Surrogate-model predictions

silicon, gold-cobalt pair (Au(Si)–Co(i))
functional: ML-predicted DFT-HSE06
remark: shallow levels aren't counted
E_c − ε(0/+): 0.84 eV

cadmium telluride, vacancy-assisted diffusion of substitutional boron on cadmium sites, q=-1
functional: ML-estimated DFT-r2SCAN
migration barrier: 1.79 eV

molybdenite (molybdenum disulfide) [P6_3/mmc, no. 194], fluorine-chromium pair (F(S)–Cr(i))
functional: surrogate DFT-HSE06
binding energy E_b (neutral defects, positive = bound): 1.07 eV

anatase TiO2 [I41/amd], Lu on Ti's site next to Na on Ti's site
functional: ML-DFT-HSE06
binding energy E_b (Lu(Ti)⁰ + Na(Ti)⁺ → (Lu(Ti)–Na(Ti))⁺, positive = bound): 0.34 eV

gallium phosphide, cadmium-indium pair (CdGa–InGa)
functional: ML-estimated DFT-HSE06
binding energy E_b (neutral defects, positive = bound): -0.01 eV

gallium nitride, hafnium-hydrogen pair (Hf(Ga)–H(i))
functional: ML-predicted DFT-HSE06
remark: shallow levels aren't counted
ε(0/2+) − E_v: 2.1 eV

rutile SnO2 [P42/mnm], La on Sn's site next to Zn on Sn's site
functional: ML-predicted DFT-HSE06
remark: shallow levels aren't counted
ε(0/+) − E_v: 0.46 eV

Cu2O [Pn-3m], Al on Cu's site next to P on Cu's site
functional: ML-estimated DFT-HSE06
binding energy E_b (neutral defects, positive = bound): 0.27 eV